These calculated values have been blurred a little, so none is exact

The first-neighbour pair formed by the Cl_C substitutional defect and the C_i defect in 4H-SiC was studied in approximate HSE06 (remark: Cl_C–C_i(-1) has rearranged away from the named sites), where its binding energy (positive if they attract) (Cl_C(0) + C_i(-1) → Cl_C–C_i(-1)) equals 3.93 eV.